Properties predicted by machine learning for materials that may not exist

Task: estimate the ML-HSE06 with spin–orbit coupling result for the interface of Al0.125Ga0.875As0.875P0.125 with Al0.6875In0.3125As (substrate: GaAs(001)) (remark: this method failed a lab check).
Answer: electron barrier from Al0.125Ga0.875As0.875P0.125 into In0.3125Al0.6875As 0.05 eV

Task: estimate the ML-HSE06 with spin–orbit coupling result for the interface of ZnTe0.3125Se0.6875 with Al0.6875In0.3125As (substrate: InP(001)) (remark: this method failed a lab check).
Answer: electron barrier from ZnSe0.6875Te0.3125 into In0.3125Al0.6875As 0.15 eV